compound & space group & method & largest intraband plasma frequency [eV] \\
\hline
Zr$_3$VCo$_{19}$Ni$_{17}$ & P-31m & ML-r2SCAN & 3.2 \\